{"formula": "tetragonal HfSiS (001) deposited on orthorhombic ZnAs (010)", "xc": "ML-r2SCAN+rVV10 with HSE06 band edges", "remark": "this method failed a lab check", "ΦBn [eV]": 0.69}